Approximate values from a learned model (not simulated directly)

Formula & Symmetry & Method & Result \\
\hline
YMgNiMn & No. 216 & ML-r²SCAN & imaginary part of the interband dielectric function at 5 eV 6.27 \\
BaBe5Zn6(CN2)12 & No. 21 & ML-HSEsol & ρ 3.01 g/cm^3 \\